{"compound": "orthorhombic C17H11NO4", "space_group": "Fdd2, no. 43", "system": "N–C antisite pair, charge: 0", "method": "ML-r²SCAN", "close anti-site pair energy [eV]": 0.32}
{"compound": "Sr3CuAg2", "space_group": "Imm2", "system": "Ag and Cu on each other's sites, charge: 0", "method": "ML-r²SCAN", "close anti-site pair energy [eV]": -0.04}
{"compound": "rhombohedral ordered Mg0.6Zn0.4O", "space_group": "R-3m, no. 166", "system": "Zn–Mg antisite pair, charge: 0", "method": "ML-r²SCAN", "close anti-site pair energy [eV]": 0.04}
{"compound": "monoclinic Y5Al2", "space_group": "C2/c, no. 15", "system": "Al–Y antisite pair, charge: 0", "method": "ML-r²SCAN", "close anti-site pair energy [eV]": 1.77}
{"compound": "MgZnO2", "space_group": "Pnma", "system": "Mg and Zn on each other's sites, charge: 0", "method": "ML-r²SCAN", "close anti-site pair energy [eV]": 0.02}
{"compound": "Zn3P", "space_group": "Cmcm", "system": "P and Zn on each other's sites, charge: 0", "method": "ML-r²SCAN", "close anti-site pair energy [eV]": 1.69}
{"compound": "tetragonal Na2PaCl6", "space_group": "P42/mnm, no. 136", "system": "Na–Pa antisite pair, charge: 0", "method": "ML-r²SCAN+rVV10", "close anti-site pair energy [eV]": 2.80}
{"compound": "monoclinic RhGe", "space_group": "C2/m, no. 12", "system": "Rh–Ge antisite pair, charge: 0", "method": "ML-r²SCAN", "close anti-site pair energy [eV]": 2.37}
{"compound": "orthorhombic Sc5N4Se", "space_group": "Immm, no. 71", "system": "N–Se antisite pair, charge: 0", "method": "ML-r²SCAN", "close anti-site pair energy [eV]": 1.56}
{"compound": "hexagonal Mg2Ni3Al", "space_group": "P63/mmc, no. 194", "system": "Mg–Ni antisite pair, charge: 0", "method": "ML-r²SCAN", "close anti-site pair energy [eV]": 1.50}
{"compound": "rhombohedral Be4ZnO5", "space_group": "R3m, no. 160", "system": "Be–Zn antisite pair, charge: 0", "method": "ML-r²SCAN", "close anti-site pair energy [eV]": -0.45}
{"compound": "monoclinic LuWO4", "space_group": "C2/c, no. 15", "system": "W–Lu antisite pair, charge: 0", "method": "ML-r²SCAN", "close anti-site pair energy [eV]": 2.79}
{"compound": "cubic YMn2Sn20", "space_group": "Fd-3m, no. 227", "system": "Sn–Y antisite pair, charge: 0", "method": "ML-r²SCAN", "close anti-site pair energy [eV]": 1.20}
{"compound": "tetragonal Fe6GaSi", "space_group": "P4/mmm, no. 123", "system": "Ga–Si antisite pair, charge: 0", "method": "ML-r²SCAN", "close anti-site pair energy [eV]": -0.01}
{"compound": "Rh3Zn", "space_group": "Cmce", "system": "Rh and Zn on each other's sites, charge: 0", "method": "ML-r²SCAN", "close anti-site pair energy [eV]": 0.24}
{"compound": "orthorhombic VNiB3", "space_group": "Cmcm, no. 63", "system": "Ni–V antisite pair, charge: 0", "method": "ML-r²SCAN", "close anti-site pair energy [eV]": 2.41}
{"compound": "cubic ZnS", "space_group": "F-43m, no. 216", "system": "Zn–S antisite pair, charge: 0", "method": "ML-r²SCAN+rVV10", "close anti-site pair energy [eV]": 7.84}
{"compound": "Mg3CoSe4", "space_group": "P-43m", "system": "Mg and Co on each other's sites, charge: 0", "method": "ML-r²SCAN+rVV10", "close anti-site pair energy [eV]": 0.06}
{"compound": "tetragonal Ru3Pt", "space_group": "P42/n, no. 86", "system": "Ru–Pt antisite pair, charge: 0", "method": "ML-r²SCAN", "close anti-site pair energy [eV]": 0.09}
{"compound": "triclinic C16H12Ag2N8", "space_group": "P-1, no. 2", "system": "C–N antisite pair, charge: 0", "method": "ML-r²SCAN+rVV10", "close anti-site pair energy [eV]": 1.04}
{"compound": "orthorhombic Y2Ge", "space_group": "Pmma, no. 51", "system": "Ge–Y antisite pair, charge: 0", "method": "ML-r²SCAN", "close anti-site pair energy [eV]": 4.10}
{"compound": "Sm2ErLaP4", "space_group": "P2/m", "system": "Er and La on each other's sites, charge: 0", "method": "ML-r²SCAN", "close anti-site pair energy [eV]": 0.04}
{"compound": "triclinic Zn8Si18O41(BO3)2", "space_group": "P1, no. 1", "system": "O–B antisite pair, charge: 0", "method": "ML-r²SCAN", "close anti-site pair energy [eV]": 8.37}
{"compound": "tetragonal Nb2Y", "space_group": "P42/mnm, no. 136", "system": "Y–Nb antisite pair, charge: 0", "method": "ML-r²SCAN", "close anti-site pair energy [eV]": 1.14}
{"compound": "Ga2SiO5", "space_group": "P-1", "system": "Ga and Si on each other's sites, charge: 0", "method": "ML-r²SCAN", "close anti-site pair energy [eV]": 1.43}
{"compound": "Sr4GeS2", "space_group": "I41/amd", "system": "S and Sr on each other's sites, charge: 0", "method": "ML-r²SCAN+rVV10", "close anti-site pair energy [eV]": 6.39}
{"compound": "CaHfSi2O7", "space_group": "C2", "system": "Ca and Hf on each other's sites, charge: 0", "method": "ML-r²SCAN", "close anti-site pair energy [eV]": 1.94}
{"compound": "monoclinic YAg6BiO14", "space_group": "Cm, no. 8", "system": "Bi–Ag antisite pair, charge: 0", "method": "ML-r²SCAN", "close anti-site pair energy [eV]": 0.12}
{"compound": "tetragonal PdFe2Zr2", "space_group": "I4/mmm, no. 139", "system": "Fe–Zr antisite pair, charge: 0", "method": "ML-r²SCAN", "close anti-site pair energy [eV]": 1.82}
{"compound": "tetragonal Zr4RuIr3", "space_group": "I4/mmm, no. 139", "system": "Ru–Ir antisite pair, charge: 0", "method": "ML-r²SCAN", "close anti-site pair energy [eV]": -0.18}
{"compound": "orthorhombic CdTeO3", "space_group": "Pnma, no. 62", "system": "Cd–Te antisite pair, charge: 0", "method": "ML-r²SCAN+U", "close anti-site pair energy [eV]": 2.61}
{"compound": "Mn2AlGe", "space_group": "Imm2", "system": "Al and Mn on each other's sites, charge: 0", "method": "ML-r²SCAN", "close anti-site pair energy [eV]": 0.48}